## film of amorphous LuDyO3 on 4H-SiC
ML-r2SCAN with hybrid band edges results
remark: a learned potential made the glass; this method failed a lab check; 4f levels left out
conduction band offset (LuDyO3 relative to 4H-SiC): -0.1 eV

## amorphous Fe64Al36 oxide
ML-r2SCAN with HSE06's shift results
remark: a learned potential made the glass; this method failed a lab check
estimated Tauc gap: 4.0 eV

## crystalline Pt3Au on an amorphous hafnium oxide substrate, with 7 interfacial O atoms per nm²
ML-r²SCAN results
remark: a learned potential made the glass
unrelaxed interfacial separation energy per unit area: 2.0 J m⁻²

## PbTa on an amorphous hafnium oxide substrate, with 2 interfacial O atoms per nm²
ML-r²SCAN results
remark: a learned potential made the glass; this method failed a lab check
effective metal work function: 4.3 eV

## Co3BaO6 (space group No. 12), T = 300 K
ML-r2SCAN+U results
isotopically pure lattice thermal conductivity: 26 W m-1 K-1

## Fe2InAl14SiS2 (space group No. 155)
ML-r²SCAN results
shear modulus G: 56 GPa

## Zr3N4 (space group Pnma), interstitial H, in the growth that favours it most
ML-r2SCAN with HSE06 band edges results
remark: further charges may be stable
defect formation energy at mid-gap: 0.7 eV

## Sc2WN4 (space group Fddd), (013) surface
ML-r²SCAN results
surface formation energy: 1.3 J m⁻²

## Ce2Li2Ge3 (space group No. 63)
ML-r²SCAN results
bare plasma frequency ω_pl: 1.2 eV

## TiSc4Te3 (space group No. 194)
ML-r²SCAN results
bulk modulus K: 70 GPa

## (100)-oriented AuAg5La6 surface (space group No. 65)
ML-r²SCAN results
work function Φ: 3.0 eV

## titanium silicon carbide–InGaAs2 (110) interface
ML-r²SCAN results
γ_int: -0.7 J m⁻²